Estimated by a model fitted to DFT

## 3C-SiC, complex of oxygen replacing a carbon atom and scandium on the carbon site
ML-estimated HSE06 results
neutral-state association energy: 2.27 eV

## wurtzite GaN [P63mc], Ga on the N sublattice and a single H interstitial on neighbouring sites
ML-predicted HSE06 results
binding energy with the Fermi level at mid-gap: 0.7 eV